Estimates, from a fitted model

# ML-estimated bulk modulus [GPa]; ML-estimated thermal conductivity [W/(m K)]; ML-estimated characteristic Debye temperature [K]; ML-estimated enthalpy of formation [eV atom⁻¹]
Na₂MgRu₂O₆ is 105 3.34 430 -1.74
TiScSi is 101 15.4 471 -0.76
YbZnAs is 62 2.17 243 -0.92
TiCu₂O₄ is 110 3.55 451 -1.87
AlZr₃CN is 168 15.9 537 -1.19
Ge₂MgO₆Sr is 99 3.83 467 -2.59
Ce7S3 [P63mc] is 46.2 1.75 204 -1.39
FeF is 94 7.3 376 -1.75
AlNbCrGe is 150 7.5 412 -0.33
Al₂Eu₂Ba₃P₆ is 48.1 1.48 256 -1.25
W₄AlK₃F₂₈ is 17.7 1.37 217 -2.91
Ba3Cr3Bi3ClO16 is 50.1 1.23 249 -2.08
Co7Au is 179 70 372 0.03
Zn0.7Mn0.3Se is 59 3.51 244 -0.86
Ti3GaC is 151 19.2 556 -0.69
Si₃CoGe₃ is 109 19.7 421 -0.09
PdPb₂O₃ is 54 2.80 199 -0.97
CoZn₃PrBr₆O₂₁ is 35.9 1.43 278 -0.65
CoBO₃ is 198 22.8 741 -1.95
MnS₆O₁₃ is 19.7 2.37 257 -1.31
Fe(AlS2)3 is 50 2.52 357 -1.17
P₁.₄₆As₀.₅₄ [No. 160] is 32.6 10.3 294 -0.04
Sn0.92Mn0.08O2 is 213 38.7 546 -1.97
Ho₃Co₁.₂Al₂.₈ is 81 3.19 315 -0.51